Properties predicted by machine learning for real and hypothetical materials (not first-principles results).

Within ML-r²SCAN, K3Cl2F (I4/mmm) is found to have a distance to the next conduction band of 1.4 eV. C8H18Zr2O4 (C2/m) was studied in ML-r2SCAN+rVV10, where its distance to the next conduction band equals 0.1 eV.